SrRhIrB2 in I-4m2 was studied in ML-r²SCAN, where its interband contribution to ε_2 at 5 eV equals 6.82.
Zr2InZn in P4/mmm was studied in ML-r²SCAN, where its interband contribution to ε_2 at 5 eV equals 9.8.